Cu<sub>4</sub>OI<sub>2</sub> (P-1, #2) was studied in ML-r²SCAN, where its mean lattice thermal conductivity with one isotope of each element at 300 K by the Boltzmann equation in r2SCAN equals 0.60 W/(m K).
Na<sub>5</sub>InGe<sub>6</sub>Sb<sub>4</sub>P<sub>6</sub> (R3, #146) (temperature: 300) was studied in ML-r2SCAN+rVV10, where its mean lattice thermal conductivity with one isotope of each element at 300 K by the Boltzmann equation in r2SCAN equals 0.72 W/(m K).
Within ML-r2SCAN+rVV10, KMg<sub>2</sub>PTe (C2/m, #12) (at 300 K) is found to have an isotopically pure lattice thermal conductivity of 2.21 W/(m K).
Within ML-r²SCAN, SrY<sub>2</sub>Ta<sub>2</sub>O<sub>9</sub> (P-4, #81) (at 300 K) is found to have an isotopically pure lattice thermal conductivity of 2.80 W/(m K).